Surrogate-model predictions

Crystal & Space group & Case & Functional & Remark & Result \\
\hline
wurtzite BeO & - & defect pair of an In-on-Be substitution and a Zr-on-Be substitution (InBe–ZrBe) & ML-estimated hybrid DFT (HSE06) & shallow levels aren't counted & trap level Et − Ev (1-/2-) 8.92 eV \\
zinc-blende GaAs & F-43m & O on As's site next to Ti on Ga's site & surrogate hybrid DFT (HSE06) & - & complex binding energy (> 0 is attractive) for O(As)¹⁺ + Ti(Ga)¹⁺ → (O(As)–Ti(Ga))²⁺ 0.04 eV \\
monoclinic HfO2 & P21/c & defect pair of a Ca-on-Hf substitution and interstitial N (Ca(Hf)–N(i)) & ML-predicted hybrid DFT (HSE06) & shallow levels aren't counted & trap level Et − Ev (3-/5-) 4.14 eV \\
4H-SiC & - & defect pair of a P-on-C substitution and a missing Si atom (PC–VSi) & surrogate hybrid DFT (HSE06) & shallow levels aren't counted & trap level Et − Ev (2-/3-) 2.78 eV \\
wurtzite GaN & - & defect pair of a S-on-N substitution and a W-on-Ga substitution (SN–WGa) & estimated hybrid DFT (HSE06) & - & complex binding energy (> 0 is attractive) for Fermi energy at the conduction band edge 0.49 eV \\
zinc-blende SiGe & F-43m & In on Ge's site next to N on Ge's site, an ordered alloy & surrogate hybrid DFT (HSE06) & - & complex binding energy (> 0 is attractive) for neutral pair from neutral constituents 1.1 eV \\
rhombohedral LaAlO3 & - & defect pair of an As-on-La substitution and a Ti-on-Al substitution (AsLa–TiAl) & ML-predicted hybrid DFT (HSE06) & - & complex binding energy (> 0 is attractive) for As(La)³⁻ + Ti(Al)⁰ → (As(La)–Ti(Al))³⁻ 0.71 eV \\
α-quartz SiO2 & - & defect pair of a Fe-on-Si substitution and a N-on-O substitution (FeSi–NO) & ML-predicted hybrid DFT (HSE06) & - & complex binding energy (> 0 is attractive) for neutral pair from neutral constituents 1.44 eV \\
monoclinic Ga2O3 & - & defect pair of a Li-on-Ga substitution and a Te-on-O substitution (LiGa–TeO) & ML-hybrid DFT (HSE06) & - & complex binding energy (> 0 is attractive) for Li(Ga)²⁻ + Te(O)²⁺ → (Li(Ga)–Te(O))⁰ 2.89 eV \\
wurtzite AlN & - & defect pair of a Hf-on-Al substitution and a Sr-on-Al substitution (HfAl–SrAl) & ML-estimated hybrid DFT (HSE06) & shallow levels aren't counted & donor ionization energy (1+/0) 4.78 eV \\
InGaZnO4 & P2/m & Pt(i) diffusion, ordered crystalline, 1+ charge state & ML-estimated DFT (r2SCAN) & - & migration barrier 1.15 eV \\
α-Al2O3 & - & defect pair of a La-on-Al substitution and interstitial F (La(Al)–F(i)) & estimated hybrid DFT (HSE06) & shallow levels aren't counted & trap level Et − Ev (2+/1+) 0.35 eV \\
c-In2O3 & - & defect pair of a Li-on-In substitution and interstitial Cl (Li(In)–Cl(i)) & ML-estimated hybrid DFT (HSE06) & shallow levels aren't counted & acceptor ionization energy (0/1-) 1.01 eV \\
c-Si & - & defect pair of a Si self-interstitial and interstitial vanadium & estimated hybrid DFT (HSE06) & - & complex binding energy (> 0 is attractive) for Fermi energy at mid-gap 2.08 eV \\
monoclinic ZrO2 & - & defect pair of a Mg-on-Zr substitution and a missing Zr atom (MgZr–VZr) & estimated hybrid DFT (HSE06) & shallow levels aren't counted & trap depth Ec − Et (0/2-) 3.58 eV \\
sphalerite-type CdTe & - & defect pair of a Ge-on-Cd substitution and a missing Cd atom (GeCd–VCd) & estimated hybrid DFT (HSE06) & - & complex binding energy (> 0 is attractive) for neutral pair from neutral constituents 1.88 eV \\
hexagonal La2O3 & P-3m1 & defect pair of a B-on-La substitution and a N-on-O substitution (BLa–NO) & estimated hybrid DFT (HSE06) & - & complex binding energy (> 0 is attractive) for B(La)⁰ + N(O)³⁺ → (B(La)–N(O))³⁺ 1.94 eV \\
InP & F-43m & Al migration by the interstitial mechanism, zinc-blende, charge +3 & ML-DFT (r2SCAN) & - & migration barrier 1.42 eV \\
C & Fd-3m & defect pair of Sn on a lattice site and Zn on a lattice site (SnC–ZnC) & ML-hybrid DFT (HSE06) & - & complex binding energy (> 0 is attractive) for Sn(C)⁰ + Zn(C)¹⁺ → (Sn(C)–Zn(C))¹⁺ 3.68 eV \\
BAs & F-43m & Hf(i) diffusion, zinc-blende, neutral charge state & ML-DFT (r2SCAN) & - & migration barrier 2.64 eV \\
molybdenite (MoS2) & P63/mmc & defect pair of an In-on-Mo substitution and a Zn-on-Mo substitution (InMo–ZnMo) & estimated hybrid DFT (HSE06) & - & complex binding energy (> 0 is attractive) for neutral pair from neutral constituents 0.48 eV \\
ZrSiO4 & I41/amd & Cl on O's site next to Sc on Zr's site & surrogate hybrid DFT (HSE06) & - & complex binding energy (> 0 is attractive) for neutral pair from neutral constituents 6.1 eV \\